{"compound": "Ga4NiIr7", "space_group": "P-3m1", "method": "ML-r2SCAN", "largest sphere-integrated spin magnetic moment [μ_B]": 1.0}
{"compound": "Li4Ce3Si4", "space_group": "Immm", "method": "ML-r2SCAN", "largest sphere-integrated spin magnetic moment [μ_B]": 0.9}
{"compound": "monoclinic Co1 Ir3", "space_group": "C2/m, monoclinic", "method": "ML-r2SCAN", "largest sphere-integrated spin magnetic moment [μ_B]": 2.0}
{"compound": "tetragonal Au2 Gd1 Ir4 Sn2 Ti2", "space_group": "I4/mmm, tetragonal", "method": "ML-r2SCAN", "largest sphere-integrated spin magnetic moment [μ_B]": 7.1}